Estimated by a model fitted to DFT

We ran ML-estimated HSE06 on Mo substituting for In in the first coordination shell of the Cu interstitial in bixbyite In2O3 (remark: shallow levels aren't counted) and found that its (+3/+2) level measured from the valence band maximum is 1.85 eV.
When interstitial vanadium adjacent to Si on a lattice site in Ge (germanium) is calculated with ML-HSE06 hybrid DFT, the binding energy (positive if they attract) (Si_Ge(0) + vanadium_i(+2) → Si_Ge–vanadium_i(+2)) is 0.04 eV.
When an Al atom occupying a Zn site next to W replacing a Zn atom in zinc-blende ZnSe (space group F-43m) is calculated with ML-predicted HSE06 (remark: shallow levels aren't counted), the +2/+1 level below the conduction band minimum is 1.2 eV.
We ran ML-predicted HSE06 on the first-neighbour pair formed by the Ag_Ga substitutional defect and the W-on-Zn substitution in InGaZnO4 (space group P2/m) (an ordered alloy) and found that its fixed-charge binding energy (q = 0) is 1.48 eV.
When a complex of the F-on-O substitution and a single Na interstitial at nearest-neighbour separation in theta-Al2O3 is calculated with estimated HSE06, the Fermi-level-dependent binding energy at the valence band's top is -0.52 eV.
When vanadium (V, which isn't a vacancy) on C's site next to interstitial Mn in 4H-SiC (space group P63mc) is calculated with ML-predicted hybrid DFT (HSE06), the binding energy (positive if they attract) (vanadium_C(-1) + Mn_i(0) → vanadium_C–Mn_i(-1)) is 1.11 eV.
When the Ba_Y-O_i pair in bixbyite Y2O3 is calculated with surrogate HSE06, the binding energy when E_F lies at the conduction band's bottom is -0.2 eV.
When the -3 state of interstitially diffusing N in monoclinic HfO2 is calculated with ML-HSE06, the long-range migration barrier is 2.28 eV.